Crystal & Space group & Functional & Result \\
\hline
La3Nb2Cu2Ni3Pd2 & P-6m2, #187 & ML-DFT-r2SCAN & estimated band gap with spin-orbit coupling 0.00 eV \\
Cs4Na2As2PbF14 & Fm-3m, #225 & ML-DFT-r2SCAN & electron density of states mass 4.9 m_e \\